# Approximate values from a learned model for possibly hypothetical materials (not first-principles results)

When a (111)-oriented surface of Sc2MnZnO6 [P2_1/c] (from the bulk band edges) is calculated with ML-HSE06, the ionization potential is 7.74 eV.
When a (100)-oriented surface of NdSBr [P2_1/c] (from the bulk band edges) is calculated with ML-HSE06 (remark: 4f levels left out), the ionization potential is 7.11 eV.
When a (101)-oriented surface of FeGeF6 [P-1] (from the bulk band edges) is calculated with ML-HSE06, the ionization potential is 7.47 eV.
When a (100)-oriented surface of MnSr2OS3 [P-1] (from the bulk band edges) is calculated with ML-HSE06, the ionization potential is 5.23 eV.